Machine-learning estimates, not calculations

With ML-r2SCAN+rVV10, we obtain for I4/mcm Ta2B(211) on P6/mmm NbAu2(10-11) a separation work of 4.22 J m-2. With ML-r2SCAN+rVV10, we obtain for fcc Ni(111) covered by hexagonal NbB₂(10-11) a separation work of 4.25 J m-2. Calculations on Pmmn Ag3Sn(001) on Pnnm Pd2B(010) with ML-r2SCAN+rVV10 yield a separation work of 2.57 J m-2. With ML-r2SCAN+rVV10, we obtain for P42/mnm RuO2(100) on Im-3 CoSb3(110) (remark: this method failed a lab check: work of separation) a separation work of 1.88 J m-2. With ML-r2SCAN+rVV10, we obtain for monoclinic Ba₃P₁₄(010) covered by cubic TiN(100) (remark: this method failed a lab check: work of separation) a separation work of 0.59 J m-2. With ML-r2SCAN+rVV10, we obtain for trigonal Ni₂In₃(10-10) covered by tetragonal Nb₄N₅(100) a separation work of 1.8 J m-2. With ML-r2SCAN+rVV10, we obtain for rhombohedral KDyS₂(0001) covered by cubic Mo₃Ge(111) (remark: this method failed a lab check: work of separation) a separation work of 0.48 J m-2. Calculations on orthorhombic Pd₃B(001) covered by cubic TmMg(100) with ML-r2SCAN+rVV10 yield a separation work of 3.72 J m-2. Calculations on cubic Ir(111) covered by C15 YNi₂(100) with ML-r2SCAN+rVV10 yield a separation work of 4.38 J m-2. Calculations on cubic Na₂Se(110) covered by tetragonal Sr₄As₂O(001) with ML-r2SCAN+rVV10 yield a separation work of 0.59 J m-2. Calculations on TiSi₂(111) (Fddd) covered by orthorhombic MoP₂(021) with ML-r2SCAN+rVV10 yield a separation work of 2.39 J m-2. Calculations on P63/mmc Hf(0001) on F-43m TiCoSb(110) with ML-r2SCAN+rVV10 (remark: this method failed a lab check: work of separation) yield a separation work of 3.51 J m-2. With ML-r2SCAN+rVV10, we obtain for MAX-phase Ti₂GaN(0001) covered by B2 TiRe(100) a separation work of 5.59 J m-2. Calculations on an Os(0001)/Ti₅Si₃(10−10) stack with ML-r2SCAN+rVV10 (remark: this method has passed no lab check, and failed one on pairs that react) yield an ideal work of separation (W_sep) of 5.52 J m-2. With ML-r2SCAN+rVV10, we obtain for rhombohedral PdCoO₂(0001) covered by cubic SrPd₂(111) a separation work of 3.3 J m-2. Calculations on W(110) on KCl(110) (rock salt structure) with ML-r2SCAN+rVV10 (remark: this method failed a lab check: a work of adhesion's change between two substrates) yield an ideal work of separation (W_sep) of 0.58 J m-2. Calculations on F-43m AlSb(110) on I-42m Cu2ZnSiTe4(110) with ML-r2SCAN+rVV10 yield a separation work of 0.73 J m-2. Calculations on tetragonal CaMoO₄(101) covered by fluorite-type HgF₂(111) with ML-r2SCAN+rVV10 yield a separation work of 0.88 J m-2. Calculations on WC-type ZrTe(10-10) covered by fluorite-type NiSi₂(110) with ML-r2SCAN+rVV10 yield a separation work of 0.51 J m-2. Calculations on fcc Ac(111) covered by trigonal Ta₂C(0001) with ML-r2SCAN+rVV10 yield a separation work of 2.93 J m-2. With ML-r2SCAN+rVV10, we obtain for antiperovskite K₃OI(110) covered by bcc V(110) (remark: this method failed a lab check: work of separation) a separation work of 0.37 J m-2. With ML-r2SCAN+rVV10, we obtain for hexagonal InN(0001)A covered by D022 NbGa₃(101) (remark: this method failed a lab check: work of separation) a separation work of 2.67 J m-2. Calculations on I-4 Ni3P(110) on P-6m2 NbN(10-12) with ML-r2SCAN+rVV10 yield a separation work of 3.63 J m-2. Calculations on γ-Sr₂GeSe₄(010) covered by sulvanite-type Cu₃TaTe₄(110) with ML-r2SCAN+rVV10 yield a separation work of 0.64 J m-2.